Estimated by a model fitted to DFT

NiS(022̄1) on a Rb₂PtCl₆(110) substrate
functional: ML-estimated r2SCAN+rVV10
remark: this method failed a lab check: work of separation
ideal work of separation: 0.34 J/m^2

Ti₃Se₄(101̄0) on a TlF(100) substrate
functional: ML-estimated r2SCAN+rVV10
remark: this method failed a lab check: work of separation
ideal work of separation: 0.8 J/m^2

Pt₂Si₃(0001) on a TiSi₂(021) (Cmcm) substrate
functional: ML-estimated r2SCAN+rVV10
ideal work of separation: 2.59 J/m^2

LaMg₂(111) on a TiPtSn(110) substrate
functional: ML-estimated r2SCAN+rVV10
remark: this method failed a lab check: work of separation
ideal work of separation: 2.57 J/m^2

TmTl(111) on a Rb₂PtC₂(112̄0) substrate
functional: ML-estimated r2SCAN+rVV10
remark: this method failed a lab check: work of separation
ideal work of separation: 1.41 J/m^2

Nb₂Se(100) on a Co₂MnSi(110) substrate
functional: ML-estimated r2SCAN+rVV10
ideal work of separation: 2.55 J/m^2

Pd(001) on top of SrF₂(111)
functional: ML-estimated r2SCAN+rVV10
remark: this method failed a lab check: a work of adhesion's change between two substrates
ideal work of separation: 0.62 J/m^2

Pd₄S(100) on a BaCu₂O₂(100) substrate
functional: ML-estimated r2SCAN+rVV10
remark: this method failed a lab check: work of separation
ideal work of separation: 1.79 J/m^2

CaCd₂P₂(0001) on a ZnP₂(001) substrate
functional: ML-estimated r2SCAN+rVV10
ideal work of separation: 0.71 J/m^2

Cmce P(010) on P-3m1 SrMg2As2(0001)
functional: ML-estimated r2SCAN+rVV10
ideal work of separation: 0.57 J/m^2

YNiBi(100) on a TmNiSb(110) substrate
functional: ML-estimated r2SCAN+rVV10
ideal work of separation: 2.07 J/m^2

Bi(0001) on a NbAs(101) substrate
functional: ML-estimated r2SCAN+rVV10
ideal work of separation: 0.93 J/m^2